ML-r2SCAN meta-GGA predicts that Th5Tl4Re6B30 (Pm) has a modulus of elasticity in tension of 287 GPa. ML-r2SCAN meta-GGA gives MnCr₃B₂ (Fmm2, #42) a modulus of elasticity in tension of 449 GPa.